Task: estimate the ML model of a learned potential result for amorphous Se82Al18 oxide.
Answer: density 3.51 g/cm³

Task: estimate the ML model of a learned potential result for Si$_{0.56}$Al$_{0.35}$Ti$_{0.09}$O$_{1.825}$ glass.
Answer: density 2.42 g/cm³

Q: What does an ML model of a learned potential give for SiSrScO$_x$N$_y$ glass (Si:Sr:Sc = 78:19:3, O:N = 77:23)?
A: The density is 2.95 g/cm³.

Q: What does an ML model of a learned potential give for amorphous As48Al29Y23 oxynitride with 24% N?
A: The density is 4.22 g/cm³.

Q: What does an ML model of a learned potential give for AlSiTaScO$_x$N$_y$ glass (Al:Si:Ta:Sc = 43:35:11:11, O:N = 94:6)?
A: The density is 3.39 g/cm³.

Task: estimate the ML model of a learned potential result for Ge$_{43}$S$_{21}$Se$_{27}$Si$_9$ glass.
Answer: density 3.87 g/cm³

Task: estimate the ML model of a learned potential result for Al$_{0.44}$Y$_{0.23}$Si$_{0.2}$La$_{0.13}$O$_{1.6}$ glass.
Answer: density 3.90 g/cm³

Q: What does an ML model of a learned potential give for amorphous Si47Sr42Ta11 oxide?
A: The density is 4.02 g/cm³.

Task: estimate the ML model of a learned potential result for amorphous Ge44Ga11Se45.
Answer: density 4.74 g/cm³

Q: What does an ML model of a learned potential give for Sr$_{0.51}$Ge$_{0.37}$Ta$_{0.12}$O$_{1.55}$ glass?
A: The density is 4.72 g/cm³.

Task: estimate the ML model of a learned potential result for Si$_{0.51}$Ta$_{0.38}$Al$_{0.11}$O$_{2.135}$ glass.
Answer: density 4.04 g/cm³

Task: estimate the ML model of a learned potential result for SrTeMgO$_x$N$_y$ glass (Sr:Te:Mg = 47:41:12, O:N = 82:18).
Answer: density 4.40 g/cm³

Q: What does an ML model of a learned potential give for Si$_{0.7}$Mg$_{0.22}$Sr$_{0.08}$O$_{1.7}$ glass?
A: The density is 2.55 g/cm³.

Task: estimate the ML model of a learned potential result for Ta$_{0.53}$Si$_{0.37}$Y$_{0.1}$O$_{2.215}$ glass.
Answer: density 5.11 g/cm³

Task: estimate the ML model of a learned potential result for Ge$_{22}$Se$_{63}$Si$_{15}$ glass.
Answer: density 3.75 g/cm³

Task: estimate the ML model of a learned potential result for Si$_{0.37}$Y$_{0.32}$Sc$_{0.24}$Al$_{0.07}$O$_{1.685}$ glass.
Answer: density 3.72 g/cm³